{"compound": "bilayer SO₂", "method": "ML-r2SCAN+rVV10", "remark": "this method failed a lab check", "work of separation W_sep [J/m2]": 0.193}
{"compound": "hexagonal Sc₃SiN₂(101̄0) slab", "space_group": "P6₃/mmc", "method": "ML-r2SCAN+rVV10", "WF [eV]": 2.94}
{"compound": "orthorhombic GeSe(001) on top of α-CdP₂(100)", "method": "ML-r2SCAN+rVV10 with HSE06 band edges", "VBO (film − the substrate) [eV]": 0.28}
{"compound": "PtGe₂/ZnTe(110) Schottky contact", "method": "ML-r2SCAN", "interfacial energy [J/m2]": 0.84}
{"compound": "single-layer PdS₂ in contact with Re(0001)", "method": "ML-r2SCAN+rVV10", "work of adhesion W_adh for rigid separation [J/m2]": 3.47}
{"compound": "junction between AlP and Al₀.₈₁₂₅Ga₀.₁₈₇₅As₀.₁₂₅P₀.₈₇₅ on InP(001)", "method": "ML-HSE06 + spin-orbit coupling", "remark": "this method failed a lab check", "VBO (first layer − the second layer) [eV]": -0.14}
{"compound": "rhombohedral Nb₅Ti₂(0001) slab", "space_group": "R3̄m", "method": "ML-r2SCAN", "WF [eV]": 3.60}
{"compound": "tetragonal MnFe₂CoAl₄(110) slab", "space_group": "P4/mmm", "method": "ML-r2SCAN", "specific surface energy [J/m2]": 1.97}
{"compound": "monoclinic BaSr₂Ir", "space_group": "Cm", "method": "ML-r2SCAN+rVV10", "formation energy from the elements [eV atom⁻¹]": -0.16}
{"compound": "(MgO)₀.₅₇(SiO₂)₀.₃₁₃(Ta₂O₅)₀.₁₁₇ glass", "method": "ML-r2SCAN", "remark": "a learned potential made the glass", "predicted band gap including tail states [eV]": 4.08}
{"compound": "La₆₄Zr₂₃Ti₉N₄ glass", "method": "ML-r2SCAN", "remark": "a learned potential made the glass", "volumetric mass density [g/cm3]": 6.15}
{"compound": "trigonal SrMg₂Bi₂(0001) on top of kesterite Cu₂ZnSnS₄(100)", "method": "ML-r2SCAN+rVV10 with HSE06 band edges", "VBO (film − the substrate) [eV]": 1.21}
{"compound": "triclinic Cs₃K₂HCl₂O₂", "space_group": "P1̄", "method": "ML-r2SCAN+rVV10", "hole eff. mass [m0]": 15.1}
{"compound": "orthorhombic Ba₃CoZn₂", "space_group": "Cmcm", "method": "ML-r2SCAN", "elastic shear modulus [GPa]": 7.6}
{"compound": "amorphous Ti77As16Si7 oxide", "method": "ML-r2SCAN with HSE06's shift", "remark": "a learned potential made the glass; this method failed a lab check", "predicted band gap energy by the Tauc method [eV]": 4.09}
{"compound": "cubic BaWS₃(111) slab", "space_group": "Pm3̄m", "method": "ML-r2SCAN", "WF [eV]": 4.07}
{"compound": "hexagonal CaAlSn", "space_group": "P6₃/mmc", "system": "migration of the Ca vacancy, path: the easiest", "method": "ML-r2SCAN on a learned potential's paths", "barrier height for migration [eV]": 1.52}
{"compound": "tetragonal TiSb₂(110)/tetragonal Y₂Ge₂O₇(001)", "method": "ML-r2SCAN+rVV10", "remark": "this method failed a lab check", "W_sep [J/m2]": 1.25}
{"compound": "tetragonal MgTiTeO₆", "space_group": "P4₂nm", "method": "ML-r2SCAN+U", "effective mass of electrons [m0]": 1.17}
{"compound": "orthorhombic SrHfO₃(010) on top of tetragonal CuGaS₂(110)", "method": "ML-r2SCAN+rVV10 with HSE06 band edges", "VBO (film − the substrate) [eV]": -2.16}
{"compound": "cubic CeO₂(111) with a monoclinic TiO(201̄) overlayer", "method": "ML-r2SCAN+rVV10 with HSE06 band edges", "remark": "this method failed a lab check", "Schottky barrier Φn [eV]": 0.75}
{"compound": "tetragonal MgNiSi₂As₄", "space_group": "I4̄", "method": "ML-r2SCAN", "elastic shear modulus [GPa]": 27.1}
{"compound": "monoclinic CuFe(CO₃)₂", "space_group": "C2", "method": "ML-r2SCAN+U+rVV10", "formation energy from the elements [eV atom⁻¹]": -1.34}
{"compound": "orthorhombic Ce₂Ru₂In₃", "space_group": "Pnma", "system": "neutral Ru vacancy defect (Vac_{Ru}), in the ruthenium-rich limit", "method": "ML-r2SCAN", "defect formation energy [eV]": 0.75}
{"compound": "tetragonal Ir₃B₂(221) slab", "space_group": "P4/mbm", "method": "ML-r2SCAN", "WF [eV]": 5.27}
{"compound": "Hf4N3", "space_group": "C2/m", "system": "(100) surface", "method": "an ML model of the study of adsorption in HSE06+D4 (starting from r2SCAN's structures)", "adsorption energy ΔE_H calculated with HSE06+D4 [eV]": -1.57}
{"compound": "orthorhombic MgMn₄S₅(010) slab", "space_group": "Fddd", "method": "ML-r2SCAN", "r²SCAN adsorption energy of C [eV]": 4.38}
{"compound": "Mo2N on 6H-SiC(000-1)", "method": "ML-r2SCAN", "interfacial energy [J/m2]": 1.10}
{"compound": "orthorhombic Mg₆GaBi", "space_group": "Amm2", "method": "ML-rev-vdW-DF2", "formation energy from the elements [eV atom⁻¹]": -0.04}
{"compound": "tetragonal BaHfP₂", "space_group": "I4̄2d", "system": "interstitial Hf (Hfᵢ) diffusion, ion charge: 2, path: the easiest", "method": "ML-r2SCAN on a learned potential's paths", "barrier height for migration [eV]": 1.05}
{"compound": "tetragonal MgF₂(110)/orthorhombic PbZrO₃(001)", "method": "ML-r2SCAN+rVV10", "remark": "this method failed a lab check", "W_sep [J/m2]": 0.95}
{"compound": "hexagonal AlN(0001)A on top of orthorhombic CsPbBr₃(010)", "method": "ML-r2SCAN+rVV10 with HSE06 band edges", "VBO (film − the substrate) [eV]": -2.27}